Properties predicted by machine learning for materials that may not exist:

Q: What does ML-DFT-r2SCAN give for tetragonal Sn2Y2Yb (space group P4/mbm)?
A: The interband ε2 (3 eV) is 11.

Q: What does ML-DFT-r2SCAN give for amorphous cobalt-tantalum (94 at.% Co and 6 at.% Ta) (remark: a learned potential made the glass)?
A: The mean coordination is 13.

Q: What does ML-DFT-r2SCAN give for tetragonal GaSc10Mg8Ba4 (space group P4/mmm)?
A: The universal anisotropy index is 1.8.

Q: What does ML-r²SCAN with HSE06 band edges give for an O vacancy in monoclinic ZrMg3Si2O9 (space group P2_1/c) (in the growth that favours it most) (remark: further charges may be stable)?
A: The formation energy with Fermi level at valence band top (charge +2) is -5.8 eV.